Surrogate-model predictions

## rhombohedral Sb2TeSe2(0001)/trigonal CaSb2O6(10-11) interface
surrogate r²SCAN+rVV10 results
work of separation (WoS): 0.31 J/m2